# Output of a DFT surrogate for known or invented materials (not simulated directly)

1. monoclinic K15CaIn4O9F11 (No. 6): ML-r2SCAN ε_elec from r2SCAN 2.5
2. monoclinic Ca2Ac2TaInO10 (No. 9): ML-r2SCAN shear modulus G 54 GPa